Surrogate-model predictions

crystal & symmetry & case & method & remark & result \\
\hline
2H-molybdenum disulfide & P6_3/mmc, #194 & tin-phosphorus pair (SnMo–PS) & ML-predicted HSE06 & shallow levels aren't counted & E_CBM - E(1-/2-) 0.63 eV \\
rutile titanium dioxide & - & potassium-iron pair (K_i–Fe_i) & ML-HSE06 & shallow levels aren't counted & E_CBM - E(2+/1+) 0.34 eV \\
4H-silicon carbide & - & yttrium-scandium pair (YC–ScSi) & surrogate HSE06 & shallow levels aren't counted & E_CBM - E(3+/2+) 3.07 eV \\
zinc blende aluminum arsenide & F-43m, #216 & potassium-fluorine pair (KAl–FAs) & ML-HSE06 & shallow levels aren't counted & E_CBM - E(2+/1+) 1.87 eV \\
β-silicon nitride & P6_3/m, #176 & hydrogen-sodium pair (H_i–Na_Si) & ML-HSE06 & shallow levels aren't counted & E_CBM - E(0/1-) 4.34 eV \\
HfO2 & Pca21 & Al on Hf's site next to interstitial Mn & ML-estimated HSE06 & shallow levels aren't counted & E_CBM - E(1+/0) 2.84 eV \\
corundum (alumina) & - & fluorine-lithium pair (F_i–Li_Al) & ML-predicted HSE06 & shallow levels aren't counted & E_CBM - E(2+/1+) 7.7 eV \\
β-gallium oxide & - & phosphorus-indium pair (PO–InGa) & estimated HSE06 & shallow levels aren't counted & E_CBM - E(5+/3+) 2.89 eV \\